Q: What does ML-r2SCAN+rVV10 give for 1L SnO/AuAl₂(111)?
A: The unrelaxed interfacial cleavage energy is 0.81 J m⁻².

Q: What does ML-r2SCAN+rVV10 give for monolayer GaS on 1T-TaSe2?
A: The unrelaxed interfacial cleavage energy is 0.26 J m⁻².

Task: estimate the ML-r2SCAN+rVV10 result for 1L PdS₂/CoSi₂(111).
Answer: unrelaxed interfacial cleavage energy 1.14 J m⁻²

Q: What does ML-r2SCAN+rVV10 give for 1L SnSe/NiSi₂(110)?
A: The unrelaxed interfacial cleavage energy is 0.68 J m⁻².